Estimates, from a fitted model

For each compound: ML-estimated index of refraction; ML-estimated thermal conductivity [W/(m K)]
Ba3C6O9N4 = 1.71, 2.16
In1.96Cd0.04O3 (Ia-3, no. 206) = 2.06, 10.2
Mg4Al2SnGe3O15 = 1.77, 3.07
KSr3Ca4V7Cu3O28 = 1.91, 2.17
RbZn4SbO7 = 1.88, 2.70
Cu2MnO4 = 2.93, 3.47
Ba2Pb3O8 = 2.27, 2.10
Li11La12Ga3O28 = 2.04, 2.07
K3NaFeF0.05Cl5.95 (R-3c, no. 167) = 1.59, 0.98
DyV2SbO9 = 1.98, 3.16
Fe0.7Mg0.2Mn0.02Zn0.08O2H2 = 1.73, 2.89
Al1.3Fe0.7O3 = 1.99, 9.0
TeS3 = 2.83, 1.60
Rb2Ba2S3O12 = 1.58, 1.23
BeGeP2 = 3.10, 56
Be0.8Mg0.2O = 1.71, 39.3
Hf0.0194Fe0.01Mn0.98Sc0.04Sn0.9506B2O6 = 1.84, 7.2
Cd0.96Mg0.04F = 2.06, 2.13
In2AlAs3 = 3.30, 6.3
Na3B5TeO8 = 1.67, 2.54
Rb2Ca2Mo3O12 = 1.69, 1.62
K2HgF4 = 1.46, 1.43
MgClBr = 1.76, 2.51
In2Si2Se7 (Fd-3m, no. 227) = 2.77, 0.94